{"compound": "amorphous As-Sb (36 at.% Sb, balance As)", "method": "ML-r2SCAN+rVV10", "remark": "a learned potential made the glass", "material density [g cm⁻³]": 5.5}
{"compound": "amorphous ITZO (In:Sn:Zn = 64:20:16)", "method": "ML-r2SCAN+rVV10", "remark": "a learned potential made the glass", "material density [g cm⁻³]": 6.7}
{"compound": "amorphous Hf85Zn12Al3 oxynitride with 28% N", "method": "ML-r2SCAN+rVV10", "remark": "a learned potential made the glass", "material density [g cm⁻³]": 9.4}
{"compound": "amorphous aluminum hafnium strontium oxide (Al0.39Hf0.32Sr0.29O1.515)", "method": "ML-r2SCAN+rVV10", "remark": "a learned potential made the glass", "material density [g cm⁻³]": 5.6}
{"compound": "amorphous Fe91P6Cr3", "method": "ML-r2SCAN", "remark": "a learned potential made the glass", "material density [g cm⁻³]": 7.5}
{"compound": "amorphous W-Ni-P (21 at.% Ni and 21 at.% P, balance W)", "method": "ML-r2SCAN", "remark": "a learned potential made the glass", "material density [g cm⁻³]": 14.8}
{"compound": "amorphous Ni69Co18B13", "method": "ML-r2SCAN", "remark": "a learned potential made the glass", "material density [g cm⁻³]": 8.6}
{"compound": "amorphous Zr-Ni (13 at.% Ni, balance Zr)", "method": "ML-r2SCAN", "remark": "a learned potential made the glass", "material density [g cm⁻³]": 6.7}
{"compound": "amorphous Ge41In38Zr17Fe4 oxide", "method": "ML-r2SCAN+rVV10", "remark": "a learned potential made the glass", "material density [g cm⁻³]": 5.5}
{"compound": "amorphous barium silicon tantalum oxide (Ba0.65Si0.29Ta0.06O1.38)", "method": "ML-r2SCAN+rVV10", "remark": "a learned potential made the glass", "material density [g cm⁻³]": 5.1}
{"compound": "amorphous B47Al27Ge23Sb3 oxide", "method": "ML-r2SCAN+rVV10", "remark": "a learned potential made the glass", "material density [g cm⁻³]": 2.8}
{"compound": "amorphous S-Ge-In (34 at.% Ge and 11 at.% In, balance S)", "method": "ML-r2SCAN+rVV10", "remark": "a learned potential made the glass", "material density [g cm⁻³]": 3.8}